Q: What does ML-r2SCAN+rVV10 with HSE06 band edges give for Mg(0001) on a TiO2(101) (anatase structure) substrate?
A: The Schottky barrier height for electrons is 0.01 eV.

Q: What does ML-r2SCAN+rVV10 with HSE06 band edges give for Cr(110) on a LaGaO3(100) (orthorhombic perovskite structure) substrate?
A: The Schottky barrier height for electrons is 1.34 eV.

Task: estimate the ML-r2SCAN+rVV10 with HSE06 band edges result for CuAu(101) on Hf-ended SrHfO3(101) (orthorhombic perovskite structure).
Answer: Schottky barrier height for electrons 2.90 eV

Task: estimate the ML-r2SCAN+rVV10 with HSE06 band edges result for Ta(110) on Sb2O3(100) (valentinite structure).
Answer: Schottky barrier height for electrons 1.08 eV

Q: What does ML-r2SCAN+rVV10 with HSE06 band edges give for Ag(001) on a CaWO4(001) (scheelite structure) substrate?
A: The Schottky barrier height for electrons is 0.98 eV.

Q: What does ML-r2SCAN+rVV10 with HSE06 band edges give for Pt(111) on a MgO(110) (rock salt structure) substrate?
A: The Schottky barrier height for electrons is 3.63 eV.

Q: What does ML-r2SCAN+rVV10 with HSE06 band edges give for Nb(110) on a KBr(001) (rock salt structure) substrate?
A: The Schottky barrier height for electrons is 1.35 eV.

Q: What does ML-r2SCAN+rVV10 with HSE06 band edges give for Cu3Au(111) on a Sr2TiO4(001) (K2NiF4 structure) substrate?
A: The Schottky barrier height for electrons is 1.04 eV.

Task: estimate the ML-r2SCAN+rVV10 with HSE06 band edges result for Co(0001) on a BeAl2O4(101) (olivine structure) substrate.
Answer: Schottky barrier height for electrons 4.60 eV

Q: What does ML-r2SCAN+rVV10 with HSE06 band edges give for Na(110) on KBr(001) (rock salt structure)?
A: The Schottky barrier height for electrons is 0.97 eV.

Task: estimate the ML-r2SCAN+rVV10 with HSE06 band edges result for Cr(110) on a LaScO3(001) (orthorhombic perovskite structure) substrate.
Answer: Schottky barrier height for electrons 1.44 eV

Task: estimate the ML-r2SCAN+rVV10 with HSE06 band edges result for Cd(0001) on a MgO(001) (rock salt structure) substrate.
Answer: Schottky barrier height for electrons 3.58 eV